ML estimates for materials that may not exist:

Task: estimate the ML-DFT-r2SCAN result for orthorhombic ZrNb2Mo2 [Cmcm].
Answer: resistivity times mean free path along best axis 5.5 ×10⁻¹⁶ Ω m²

Task: estimate the ML-DFT-r2SCAN result for tetragonal Ca3MgAu4 [P4/mmm].
Answer: cohesive energy with spin-orbit coupling 3.5 eV/atom